Task: estimate the ML-r2SCAN meta-GGA result for Au<sub>7</sub>Sc<sub>3</sub> (#187).
Answer: estimated bandgap energy 0.00 eV

Q: What does ML-RPBE give for a (2-1-11)-oriented CuRu<sub>2</sub>Sn surface (#143)?
A: The adsorption energy of atomic oxygen at the GGA-RPBE level is 0.16 eV.